β-(In0.25Ga0.75)2O3/β-AlIn0.5Ga0.5O3 interface, (001) orientation, at the in-plane lattice constant of β-Ga2O3
functional: an ML model of a dielectric-dependent hybrid + spin-orbit coupling
remark: this method failed a lab check
conduction band offset of β-AlIn0.5Ga0.5O3 with respect to β-In0.5Ga1.5O3: 0.46 eV

Ga3Ge2Sb2(110) surface [Imm2, orthorhombic]
functional: ML-r2SCAN meta-GGA
work function: 4.66 eV

La0.63Si0.37O0.842N0.562 glass
functional: ML-HSE06 hybrid DFT
remark: a learned potential made the glass
estimated E_gap (incl. tail states): 3.70 eV

tetragonal MoNiO6Sr2, neutral V_Sr, μ_Sr at the Sr-rich limit
functional: ML-r²SCAN+U
E_f: 9.08 eV

Fe3Ge contact to AlGaAs2(110)
functional: ML-r2SCAN meta-GGA
interface energy: 2.17 J m⁻²

As6InS8(11-20) surface [R-3, rhombohedral]
functional: ML-r2SCAN meta-GGA
work function: 5.27 eV

MgSeTeZn [R3m, rhombohedral], F_Se, in the growth environment that most promotes this defect
functional: ML-r²SCAN+rVV10 with HSE06 band edges
remark: further charges may be stable
E_form (EF at midgap): 1.74 eV

Ir(001) on NiSi(011) (MnP structure)
functional: ML-r²SCAN+rVV10
remark: this method failed a lab check
work of separation (WoS): 4.73 J m⁻²